Neural-network predictions for materials that may not exist.

We ran ML-r2SCAN and r2SCAN+rVV10 on Cs3B2H16C7N29 (Pnma) and found that its low-frequency dielectric constant is 4.61. When Na8Li4I6O3 (P-1) is calculated with ML-r2SCAN and HSE06, the low-frequency dielectric constant is 7.7. When Ba2Gd(BO3)2Cl (P2_1/m) is calculated with ML-r2SCAN and HSE06, the low-frequency dielectric constant is 11.7. We ran ML-r2SCAN+U and HSE06 on SrNi2Ti2O7 (Fmm2) and found that its low-frequency dielectric constant is 28.2. We ran ML-r2SCAN on InGaTeSeS3 (Pmc21) and found that its low-frequency dielectric constant is 15.4. We ran ML-r2SCAN and r2SCAN+rVV10 on Na2Hg3Sn2S8 (C2) and found that its low-frequency dielectric constant is 11.0. We ran ML-r2SCAN and r2SCAN+rVV10 on Ba2CaSe3 (P-3m1) and found that its low-frequency dielectric constant is 12.0. We ran ML-PBEsol+U on Ni(NO3)2 (P21/m) and found that its low-frequency dielectric constant is 5.16. We ran ML-r2SCAN on C14H9Cl2NO (P21) and found that its low-frequency dielectric constant is 3.93. We ran ML-r2SCAN on Bi23AuAl8O48 (Pm) and found that its low-frequency dielectric constant is 33.9. We ran ML-r2SCAN on Tb2Ge2O7 (P1) and found that its low-frequency dielectric constant is 12.2. When BiNO4 (Cc) is calculated with ML-r2SCAN, the low-frequency dielectric constant is 25.6. When MnGe3Se4 (Pm) is calculated with ML-r2SCAN and r2SCAN+rVV10, the low-frequency dielectric constant is 23.0. When BaScBP2O8(OH)2 (C2/c) is calculated with ML-r2SCAN+U and HSE06, the low-frequency dielectric constant is 8.7. We ran ML-r2SCAN and r2SCAN+rVV10 on Mg4Be3Te6Se (Fmm2) and found that its low-frequency dielectric constant is 7.9. When FeO(OH) (Pnma) is calculated with ML-r2SCAN, the low-frequency dielectric constant is 14.5. We ran ML-r2SCAN and r2SCAN+rVV10 on CsNa2PSe4 (I-42m) and found that its low-frequency dielectric constant is 7.0. When Zn2WO4(SeO3) (C2/c) is calculated with ML-r2SCAN, the low-frequency dielectric constant is 9.4. When ScW2N5 (P2_1/c) is calculated with ML-r2SCAN, the low-frequency dielectric constant is 19.5. We ran ML-r2SCAN and r2SCAN+rVV10 on BaHgGeSe4 (Ama2) and found that its low-frequency dielectric constant is 12.0. When Sm3NbO7 (C222_1) is calculated with ML-PBEsol, the low-frequency dielectric constant is 28.7. We ran ML-r2SCAN on Na4Ga3Si3O12Cl (P-43n) and found that its low-frequency dielectric constant is 4.86. When AgAlTi2O6 (Immm) is calculated with ML-HSE06, the low-frequency dielectric constant is 19.9. When Sc6Ge10O29 (C2) is calculated with ML-r2SCAN, the low-frequency dielectric constant is 12.5.